Output of a DFT surrogate for real and hypothetical materials (not calculations).

ML-HSE06 run on (010)-oriented orthorhombic ordered Ba0.5Sr0.5PbO3 surface (space group #31), from the bulk band edges finished: electron affinity = 5.21 eV